CoNi12Rh3 (Cm), (51-2)-oriented surface; ML-DFT-r2SCAN; surface energy 2.16 J/m2